Calculated results with some random noise added

| compound | symmetry | case | theory | remark | result |
|---|---|---|---|---|---|
| alpha-Ge | - | single N atom replacing Ge in the first coordination shell of one S atom in place of a host Ge atom | approximate HSE06 | - | fixed-charge binding energy (q = +1) 2.09 eV |
| wurtzite ZnO | P63mc | Li at a site normally held by Zn next to Ag on the Zn sublattice | approximate HSE06 | Li_Zn probably holds its hole too weakly here | binding energy of the complex formed via Ag_Zn(-1) + Li_Zn(-1) → Ag_Zn–Li_Zn(-2) -0.18 eV |
| monoclinic HfO2 | - | C on O's site next to Sr on Hf's site | approximate HSE06 | the host may rearrange around Sr_Hf(0) | binding energy (positive if they attract) (between neutral defects) 4.42 eV |
| wurtzite GaN | P63mc | nearest-neighbor pair of an extra, interstitial H atom and an Al atom occupying a Ga site | approximate HSE06 | - | binding energy (attraction positive) for Al_Ga(0) + H_i(+1) → Al_Ga–H_i(+1) 0.1 eV |
| bixbyite In2O3 | Ia-3 | F_O substitution next to gallium at an indium site | approximate HSE06 | - | stabilization energy of the pair in F_O(+1) + Ga_In(0) → F_O–Ga_In(+1) 0.22 eV |
| HfZrO4 | Pc | complex of Al in place of one Hf atom and an O vacancy, an ordered alloy | approximate HSE06 | - | association energy for Al_Hf(-1) + v_O(-2) → Al_Hf–v_O(-3) -0.35 eV |
| cassiterite (SnO2) | - | Ga-on-Sn substitution immediately neighbouring Ga at a site normally held by Sn | approximate HSE06 | the host may rearrange around Ga_Sn–Ga_Sn(+1) | binding energy (attraction positive) for Ga_Sn(0) + Ga_Sn(+1) → Ga_Sn–Ga_Sn(+1) 0.37 eV |
| zircon (ZrSiO4) | - | P occupying one Si site directly beside substitutional La on the Zr site | approximate HSE06 | - | binding energy (positive if they attract) (between neutral defects) 6.03 eV |